Estimated by a model fitted to DFT

Q: What does surrogate HSE06 give for the first-neighbour pair formed by an extra H atom between lattice sites and Sb on the C sublattice in diamond?
A: The binding energy (positive if they attract) (Sb_C(+1) + H_i(0) → Sb_C–H_i(+1)) is -0.28 eV.

Q: What does ML-HSE06 give for interstitial Cr next to interstitial Fe in α-quartz SiO2?
A: The binding energy of the +1 complex is 0.69 eV.

Q: What does estimated HSE06 give for substitutional calcium on the tin sublattice beside boron in place of one tin atom in rutile SnO2 (P42/mnm)?
A: The charge-neutral pair binding energy is 1.69 eV.

Q: What does surrogate HSE06 give for Ca on Hf's site next to interstitial N in monoclinic HfO2?
A: The defect-pair binding energy for Ca_Hf(-2) + N_i(+2) → Ca_Hf–N_i(0) is 1.7 eV.

Task: estimate the ML-estimated HSE06 result for a H_i interstitial next to a Mn interstitial in β-Si3N4.
Answer: binding energy (positive if they attract) (H_i(+1) + Mn_i(0) → H_i–Mn_i(+1)) 1.17 eV

Task: estimate the estimated HSE06 result for a Ca_Al substitution next to a Hf_Al substitution in θ-Al2O3 (C2/m).
Answer: binding energy evaluated at the valence band's top -0.1 eV

Task: estimate the ML-estimated HSE06 result for the Fe_Zn-Y_Zn pair in zinc-blende ZnSe.
Answer: binding energy of the neutral pair 0.14 eV

Q: What does estimated HSE06 give for the nearest-neighbour pair of the S_O substitutional defect and a vacancy on the In sublattice in InGaZnO4 (P2/m) (an ordered alloy)?
A: The binding energy associated with S_O(+3) + v_In(0) → S_O–v_In(+3) is 6.23 eV.

Task: estimate the ML-HSE06 result for the Na_i defect paired with Bi substituting for Si at nearest-neighbour distance in diamond cubic Si (Fd-3m).
Answer: binding energy (positive if they attract) (Bi_Si(0) + Na_i(+1) → Bi_Si–Na_i(+1)) -0.02 eV

Task: estimate the ML-predicted HSE06 result for a complex of a Li atom occupying a Ga site and a N atom at an interstitial site in β-Ga2O3.
Answer: binding energy at E_F = the conduction band's bottom -0.57 eV

Q: What does ML-HSE06 give for Ca substituting for Ga next to a single Ti atom replacing Ga in alpha-GaN?
A: The binding energy at E_F = the conduction band's bottom is 0.39 eV.

Q: What does ML-HSE06 give for a nearest-neighbor pair of a Fe_i interstitial and Sc substituting for Hf in HfZrO4 (Pc) (an ordered alloy)?
A: The association energy for Sc_Hf(-1) + Fe_i(+1) → Sc_Hf–Fe_i(0) is 0.4 eV.

Q: What does ML-estimated HSE06 give for chlorine substituting for oxygen paired with substitutional magnesium on the zinc sublattice in wurtzite ZnO (P63mc)?
A: The pair binding energy at total charge +1 is -0.11 eV.

Q: What does ML-HSE06 give for a single C interstitial paired with substitutional F on the C site at nearest-neighbour distance in 4H-SiC?
A: The complex binding energy, F_C(+1) + C_i(+1) → F_C–C_i(+2) is 2.88 eV.

Task: estimate the ML-estimated HSE06 result for the first-neighbour pair formed by interstitial Cu and Fe occupying one Ge site in diamond-cubic Ge.
Answer: defect-pair binding energy for Fe_Ge(0) + Cu_i(+1) → Fe_Ge–Cu_i(+1) 0.29 eV

Task: estimate the ML-predicted HSE06 result for B substituting for In paired with Na substituting for In in bixbyite In2O3 (Ia-3).
Answer: binding energy (positive if they attract) (between neutral defects) 1.06 eV